Machine-learning estimates, not calculations

With surrogate r2SCAN, we obtain for the -1 state of the Sb_Al–V_Al complex in Al2O3 (θ-phase) a long-range migration barrier of 3.03 eV.
Calculations on carbon replacing a nitrogen atom next to yttrium on the boron site in cubic BN with surrogate HSE06 (remark: shallow levels aren't counted) yield a ε(+1/0) − E_V of 1.31 eV.
Calculations on nickel migration by the vacancy mechanism in SiC (F-43m) (3C, on Si's site, paired with a vacancy of Si, charge 0) with estimated r2SCAN yield a migration enthalpy of 4.56 eV.
With surrogate HSE06, we obtain for a complex of carbon on the aluminum site and strontium on the lanthanum site in rhombohedral LaAlO3 (remark: shallow levels aren't counted) a position of the +1/0 level above the VBM of 0.66 eV.